Task: estimate the ML-r²SCAN+rVV10 shifted to the HSE06 gap result for Na₃CrFe₂O₆ (P-1, no. 2).
Answer: birefringence at long wavelengths 0.19

Task: estimate the ML-r²SCAN+rVV10 shifted to the HSE06 gap result for rubidium monoxide (R-3m, no. 166).
Answer: birefringence at long wavelengths 0.03

Task: estimate the ML-r²SCAN+rVV10 shifted to the HSE06 gap result for PaTlZn2Br9 (P2/m).
Answer: birefringence at long wavelengths 0.05

Task: estimate the ML-r²SCAN shifted to the HSE06 gap result for Rh₂Sn₃S₃ (R-3, no. 148).
Answer: birefringence at long wavelengths 0.021

Q: What does ML-r²SCAN+rVV10 shifted to the HSE06 gap give for LiSc₂TePSe (P-1, no. 2)?
A: The birefringence at long wavelengths is 0.19.

Q: What does ML-r²SCAN+U+rVV10 shifted to the HSE06 gap give for Ca₉Hf₄V₆Co₂O₂₆ (P-1, no. 2)?
A: The birefringence at long wavelengths is 0.08.

Task: estimate the ML-r²SCAN+rVV10 shifted to the HSE06 gap result for C12H24B2F8GdNa5O21 (R32).
Answer: birefringence at long wavelengths 0.023

Task: estimate the ML-r²SCAN shifted to the HSE06 gap result for Ce₄HfO₁₀ (Imm2, no. 44).
Answer: birefringence at long wavelengths 0.013

Q: What does ML-r²SCAN shifted to the HSE06 gap give for Li₆Ho(BO₃)₃ (P2₁/c, no. 14)?
A: The birefringence at long wavelengths is 0.04.

Task: estimate the ML-r²SCAN+rVV10 shifted to the HSE06 gap result for Ra₂AsCl (R-3m, no. 166).
Answer: birefringence at long wavelengths 0.03

Q: What does ML-r²SCAN+rVV10 shifted to the HSE06 gap give for Cs₂In₂SnGeTe₆ (C2/m, no. 12)?
A: The birefringence at long wavelengths is 0.4.

Q: What does ML-r²SCAN shifted to the HSE06 gap give for Rb2Cd2SnTe2H6O14 (P42mc)?
A: The birefringence at long wavelengths is 0.023.

Task: estimate the ML-r²SCAN+U shifted to the HSE06 gap result for Mg₃FeF₉ (Pnma, no. 62).
Answer: birefringence at long wavelengths 0.015

Q: What does ML-r²SCAN shifted to the HSE06 gap give for CaCr₂F₈ (R3m, no. 160)?
A: The birefringence at long wavelengths is 0.024.

Q: What does ML-r²SCAN shifted to the HSE06 gap give for SrLaAsO (Pmma, no. 51)?
A: The birefringence at long wavelengths is 0.4.

Q: What does ML-r²SCAN+rVV10 shifted to the HSE06 gap give for Rb₄BiSbBr₁₂ (I4₁/amd, no. 141)?
A: The birefringence at long wavelengths is 0.04.